Surrogate-model predictions

Hf₃Ge₂ (100) on top of Nb₃B₄ (001) | estimated r2SCAN+rVV10 | work of separation 4.2 J/m2
Ga (001) on top of CoSi₂ (111) | estimated r2SCAN+rVV10 | work of separation 2 J/m2
Cmcm VB(001) on R-3m Ba3Nb2O8(01-12) | estimated r2SCAN+rVV10 (remark: this method failed a lab check: work of separation) | work of separation 1.3 J/m2
NiSi (001) on top of MgSe (100) | estimated r2SCAN+rVV10 (remark: this method failed a lab check: work of separation) | work of separation 0.7 J/m2
P63/mmc Cr2AlC(0001) on R-3m Sb2Te2Se(0001) | estimated r2SCAN+rVV10 (remark: this method failed a lab check: work of separation) | work of separation 1.9 J/m2
R-3 Mo3Te4(10-11) on Fm-3m CaTe(100) | estimated r2SCAN+rVV10 (remark: this method failed a lab check: work of separation) | work of separation 0.4 J/m2
Pm-3m LuPd(111) on Pm-3m YB6(110) | estimated r2SCAN+rVV10 | work of separation 3.6 J/m2
YGe₃ (010) on top of Pt₂Si₃ (0001) | estimated r2SCAN+rVV10 | work of separation 2.7 J/m2